Output of a DFT surrogate for materials that may not exist

## Na(110)/YAlO3(001) (orthorhombic perovskite structure)
ML-r2SCAN+rVV10 results
remark: this method failed a lab check
interface separation energy: 0.75 J/m^2

## Au(111) on Ti2N(101) (anti-rutile structure)
ML-r2SCAN+rVV10 results
remark: this method failed a lab check
interface separation energy: 3.07 J/m^2

## Pb(001)/B-terminated ZrB2(0001) (aluminium diboride structure)
ML-r2SCAN+rVV10 results
remark: this method failed a lab check
interface separation energy: 2.16 J/m^2

## Bi(0001) on RuB2(210) (ruthenium diboride structure)
ML-r2SCAN+rVV10 results
remark: this method failed a lab check
interface separation energy: 1.21 J/m^2

## Tl(0001) on B-ended Mo2B(001) (CuAl2 structure)
ML-r2SCAN+rVV10 results
remark: this method failed a lab check
interface separation energy: 1.54 J/m^2

## Sb(0001)/Li2SiO3(100) (lithium metasilicate structure)
ML-r2SCAN+rVV10 results
remark: this method failed a lab check
interface separation energy: 0.21 J/m^2

## Ir(111) on CoSi(001) (FeSi structure)
ML-r2SCAN+rVV10 results
remark: this method failed a lab check
interface separation energy: 4.32 J/m^2

## Pt(111)/TiC(001) (rock salt structure)
ML-r2SCAN+rVV10 results
remark: this method failed a lab check
interface separation energy: 3.34 J/m^2

## Ru(0001)/CoSi(001) (FeSi structure)
ML-r2SCAN+rVV10 results
remark: this method failed a lab check
interface separation energy: 4.39 J/m^2

## Zn(0001)/NbN(110) (rock salt structure)
ML-r2SCAN+rVV10 results
remark: this method failed a lab check
interface separation energy: 2.22 J/m^2

## Al(001)/La2SiO5(−101) (X1 oxyorthosilicate structure)
ML-r2SCAN+rVV10 results
remark: this method failed a lab check
interface separation energy: 0.95 J/m^2

## Zr(0001)/Al-terminated Ti2AlN(0001) (211 MAX structure)
ML-r2SCAN+rVV10 results
remark: this method failed a lab check
interface separation energy: 3.51 J/m^2